Rough figures, taken from calculations and perturbed at random.

The approximate DFT-HSE06 barrier to migration along the (0 0 1) plane for V_Al-mediated Sn_Al diffusion in corundum Al2O3 (q=-2) (remark: 1 of the search's elastic bands or relaxations gave no result, which could hide a lower path) is 2.5 eV.
Here the barrier to migration along the (1 0 0) plane for Ni migration by the interstitial mechanism in HfO2 (P21/c, monoclinic, charge +2) (remark: At the highest saddle the closed shell isn't the lowest electronic state; If the spin changes on the way, to 2 unpaired electrons, the barrier in r2SCAN could be as low as 3.27 eV; If the spin changes on the way, to 2 unpaired electrons, the barrier in HSE06 could be as low as 3.10 eV) is given by approximate DFT-HSE06 as 4.27 eV.
Approximate DFT-HSE06 puts the migration energy (E_m) for three-dimensional transport for Ge interstitial migration in diamond-cubic Si (q=0) at 0.01 eV.
[approximate DFT-r2SCAN] The migration energy (E_m) for three-dimensional transport for Mn migration by the interstitial mechanism in Si (Fd-3m, diamond-cubic, charge 0, unpaired electrons: 3) (remark: The lowest form's or the saddle's largest moves, in the smaller cell and then in HSE06, add up to over 0.8 Å, so HSE06's value is less sure) is about 0.8 eV.
Modelling Sb migration by the interstitial mechanism in Al2O3 (C2/m, θ-phase, charge +5) with approximate DFT-r2SCAN, one finds that the energy barrier for migration along [0 1 0] is 3.1 eV.
With approximate DFT-HSE06, the migration energy (E_m) for three-dimensional transport for S interstitial migration in zinc-blende GaSb (q=0) (remark: The final single points moved r2SCAN's barrier by -0.23 eV, so it depends on the k-points, or on which electronic state a run finds) is 0.94 eV.
With exchange and correlation described by approximate DFT-r2SCAN, the energy barrier for migration along [0 0 1] for La interstitial migration in zircon-type ZrSiO4 (q=+3) (remark: In r2SCAN a form with the displaced host atom further from the guest, or the host further rearranged, lies up to 0.2 eV below the lowest compact form) is about 1.74 eV.
Note on Au interstitial migration in wurtzite BeO (q=+1): barrier to migration along the (0 0 1) plane with approximate DFT-HSE06 is 1.52 eV.
[approximate DFT-HSE06] The migration energy (E_m) for three-dimensional transport for Pt interstitial migration in rock-salt MgO (q=0) is 0.7 eV.
For a system consisting of Al migration by the vacancy mechanism in TiO2 (I41/amd, anatase, on Ti's site, paired with a vacancy of Ti, charge -5) (remark: The guest and the vacancy have formal charges of one sign, so they may repel, and be kept together only by the definition), the approximate DFT-HSE06 barrier to migration along the (1 0 -1) plane is about 2.3 eV.
